Values estimated by a neural network (not calculations)

We ran ML-r²SCAN+rVV10 on triclinic C₁₈H₄F₄N₄S₄ (space group P1̄) and found that its CBM effective mass is 4 m₀.
When hexagonal V₄SiC₂S (space group P6̄m2) is calculated with ML-r2SCAN, the electrical resistivity at 300 K is 33 μΩ cm.
We ran ML-r²SCAN+rVV10 with HSE06 band edges on the N_Se defect in hexagonal MoSeS (space group P6̄m2) (growth conditions most conducive to defect formation) (remark: further charges may be stable) and found that its defect formation energy with EF halfway between the VBM and CBM is 1.2 eV.
When amorphous Y72Al18P8W2 is calculated with ML-r2SCAN (remark: a learned potential made the glass; the modulus is about 15% above a fully relaxed glass's), the modulus of elasticity is 53 GPa.
We ran an ML model of the study of a defect (r²SCAN, against HSE06's band edges) on interstitial B in BeMgGe2As4 (space group I-42m) (remark: further charges may be stable) and found that its defect formation energy at mid-gap under the most favorable growth conditions is 3.3 eV.
When a Sc₃RuC₄/Si (110) Schottky junction is calculated with ML-r²SCAN with HSE06 band edges (remark: this method failed a lab check), the n-SBH is 0.4 eV.
When crystalline Ir3Ni on amorphous HfO2 is calculated with ML-r2SCAN (remark: a learned potential made the glass; this method failed a lab check), the effective metal work function is 4.9 eV.
We ran ML-r2SCAN on a-Zr–Si–B (60 at.% Zr, 12 at.% Si and 28 at.% B) (remark: a learned potential made the glass) and found that its mass density is 5.9 g/cm³.